Approximate values from a learned model for real and hypothetical materials (not simulated directly).

| Crystal | Functional | Remark | Work of separation [J/m²] |
|---|---|---|---|
| R-3m RbLuSe2(11-20) on R3c BaB2O4(11-20) | ML-r2SCAN+rVV10 | this method failed a lab check | 0.9 |